Surrogate-model predictions

{"formula": "Os (0001) on MoSi₂ (001)", "xc": "ML-predicted r2SCAN+rVV10", "W_sep [J/m²]": 4.38}
{"formula": "PbF₂ (110) on ZnTe (100)", "xc": "ML-predicted r2SCAN+rVV10", "W_sep [J/m²]": 0.61}
{"formula": "Mo₂N (100) on SrMg₂As₂ (0001)", "xc": "ML-predicted r2SCAN+rVV10", "remark": "this method failed a lab check: work of separation", "W_sep [J/m²]": 1.47}
{"formula": "CoSn₂ (110) on BeO (0001)A", "xc": "ML-predicted r2SCAN+rVV10", "remark": "this method failed a lab check: work of separation", "W_sep [J/m²]": 0.87}
{"formula": "Pd₇Se₄ (010) on LiPd (0001)", "xc": "ML-predicted r2SCAN+rVV10", "W_sep [J/m²]": 2.48}
{"formula": "Pm-3m TiTc(111) on I4/mmm Bi2O2Se(101)", "xc": "ML-predicted r2SCAN+rVV10", "remark": "this method failed a lab check: work of separation", "W_sep [J/m²]": 2.87}
{"formula": "F-43m TbNiSb(100) on F-43m CdTe(100)", "xc": "ML-predicted r2SCAN+rVV10", "W_sep [J/m²]": 1.25}
{"formula": "P42/mnm MoO2(001) on I4/mmm In(110)", "xc": "ML-predicted r2SCAN+rVV10", "W_sep [J/m²]": 1.21}
{"formula": "TaMoN (001) on TaNi₃ (001)", "xc": "ML-predicted r2SCAN+rVV10", "W_sep [J/m²]": 2.55}
{"formula": "SrMg₂As₂ (0001) on La₂TiO₅ (001)", "xc": "ML-predicted r2SCAN+rVV10", "W_sep [J/m²]": 1.47}
{"formula": "Fm-3m HoS(100) on C2/m Pt3Si(110)", "xc": "ML-predicted r2SCAN+rVV10", "W_sep [J/m²]": 2.41}
{"formula": "HfN (100) on Sc₂Si₂O₇ (010)", "xc": "ML-predicted r2SCAN+rVV10", "remark": "this method failed a lab check: work of separation", "W_sep [J/m²]": 1.85}
{"formula": "Ni₅Ge₃ (100) on AuSn (101̄1)", "xc": "ML-predicted r2SCAN+rVV10", "W_sep [J/m²]": 2.4}
{"formula": "Fm-3m Co2MnSi(110) on I4/mmm TaNi2(110)", "xc": "ML-predicted r2SCAN+rVV10", "W_sep [J/m²]": 4.43}
{"formula": "cubic ZrO₂ (110) on Y₂Ti₂O₇ (110)", "xc": "ML-predicted r2SCAN+rVV10", "W_sep [J/m²]": 1.89}
{"formula": "VRh₃ (100) on B₆O (011̄2)", "xc": "ML-predicted r2SCAN+rVV10", "remark": "this method failed a lab check: work of separation", "W_sep [J/m²]": 4.32}